compound & space group & method & interband ε_2 at 0.75 eV \\
\hline
Rh₅Ag₈Co₃Ca₂Sr₂ & R3̄m & ML-DFT (r2SCAN) & 46.3 \\
VHfSc₂As₄ & P2/m & ML-DFT (r2SCAN) & 19.7 \\
CuNiNd & P6̄2m & ML-DFT (r2SCAN) & 56 \\
GaSc₆Te₅ & C2/m & ML-DFT (r2SCAN) & 6.9 \\
Hf₃GeN & C2/m & ML-DFT (r2SCAN) & 35.5 \\
Bi₄Na₃Te₈ & P3̄m1 & ML-r²SCAN+rVV10 & 4.73 \\
Ga₂AlPtCa & Imm2 & ML-DFT (r2SCAN) & 24.5 \\
Zn₂AgZr & Fm3̄m & ML-DFT (r2SCAN) & 6.4 \\
Si₂TiPd₉ & P4/mmm & ML-DFT (r2SCAN) & 33.0 \\
TiPt₂Mg & P4/mmm & ML-DFT (r2SCAN) & 42.9 \\
CuRhLa₂C & P4/mmm & ML-DFT (r2SCAN) & 25.4 \\
In₂RuLi & Fm3̄m & ML-DFT (r2SCAN) & 29.1 \\
Li2ScIn2 & R-3m & ML-DFT (r2SCAN) & 20.7 \\
Pd₂Fe₁₀Zn₁₅Hf₆ & C222 & ML-DFT (r2SCAN) & 53 \\
Y3GaGe3 & Cmcm & ML-DFT (r2SCAN) & 32.5 \\
SrNi2P4 & Fddd & ML-DFT (r2SCAN) & 24.3 \\
GeCrSe₂ & R3m & ML-DFT (r2SCAN) & 7.5 \\
Mn2Mo3Si & P63/mmc & ML-DFT (r2SCAN) & 63 \\
InV₂Ti & P4₂/mmc & ML-DFT (r2SCAN) & 39.9 \\
Mn₂Pd₃Y₃ & P6₃/mcm & ML-DFT (r2SCAN) & 48.3 \\
SrRu5Sn2 & Immm & ML-DFT (r2SCAN) & 47.8 \\
Ba2PdZn4 & I4/mmm & ML-DFT (r2SCAN) & 31.5 \\
Al₄Ga₅Ag & C2/m & ML-DFT (r2SCAN) & 107 \\
BiNi₂Mn & P4/mmm & ML-r²SCAN+rVV10 & 34.9 \\